{"formula": "hafnium silicon zirconium oxide glass (Si/(Hf+Si+Zr) = 0.16, Zr/(Hf+Si+Zr) = 0.14)", "xc": "ML-r2SCAN+rVV10", "remark": "a learned potential made the glass", "average cation coordination number": 6.02}
{"formula": "Hf-Sc-Al-O-N glass (cation ratio Hf:Sc:Al = 57:36:7, N/(N+O) = 0.22)", "xc": "ML-r2SCAN+rVV10", "remark": "a learned potential made the glass", "average cation coordination number": 5.86}
{"formula": "SiWOx glass (Si:W = 90:10)", "xc": "ML-r2SCAN+rVV10", "remark": "a learned potential made the glass", "average cation coordination number": 4.13}
{"formula": "NbZrOx glass (Nb:Zr = 84:16)", "xc": "ML-r2SCAN+rVV10", "remark": "a learned potential made the glass", "average cation coordination number": 5.71}
{"formula": "TaTiNbOx glass (Ta:Ti:Nb = 83:13:4)", "xc": "ML-r2SCAN+rVV10", "remark": "a learned potential made the glass", "average cation coordination number": 5.61}
{"formula": "amorphous Ti53Si27Hf12Nb8 oxide", "xc": "ML-r2SCAN+rVV10", "remark": "a learned potential made the glass", "average cation coordination number": 5.12}
{"formula": "amorphous Sn62In21La17 oxide", "xc": "ML-r2SCAN+rVV10", "remark": "a learned potential made the glass", "average cation coordination number": 6.00}
{"formula": "Ta0.47Mg0.27B0.18Ti0.08Ox glass", "xc": "ML-r2SCAN+rVV10", "remark": "a learned potential made the glass", "average cation coordination number": 5.14}
{"formula": "Ga0.55W0.27Na0.18Ox glass", "xc": "ML-r2SCAN+rVV10", "remark": "a learned potential made the glass", "average cation coordination number": 4.79}
{"formula": "amorphous Ta51Hf49 oxide", "xc": "ML-r2SCAN+rVV10", "remark": "a learned potential made the glass", "average cation coordination number": 6.08}
{"formula": "Zr0.35La0.27Si0.26Ba0.12Ox glass", "xc": "ML-r2SCAN+rVV10", "remark": "a learned potential made the glass", "average cation coordination number": 6.07}
{"formula": "Al-Hf-O-N glass (cation ratio Al:Hf = 77:23, N/(N+O) = 0.07)", "xc": "ML-r2SCAN+rVV10", "remark": "a learned potential made the glass", "average cation coordination number": 4.94}
{"formula": "Si0.33Al0.32Ge0.25P0.1Ox glass", "xc": "ML-r2SCAN+rVV10", "remark": "a learned potential made the glass", "average cation coordination number": 4.10}
{"formula": "Al0.75Ge0.1Pb0.1Ti0.05Ox glass", "xc": "ML-r2SCAN+rVV10", "remark": "a learned potential made the glass", "average cation coordination number": 4.72}
{"formula": "Si-Y-Ca-Hf-O-N glass (cation ratio Si:Y:Ca:Hf = 43:26:17:14, N/(N+O) = 0.45)", "xc": "ML-r2SCAN+rVV10", "remark": "a learned potential made the glass", "average cation coordination number": 5.17}
{"formula": "SnGeAlOx glass (Sn:Ge:Al = 94:4:2)", "xc": "ML-r2SCAN+rVV10", "remark": "a learned potential made the glass", "average cation coordination number": 5.84}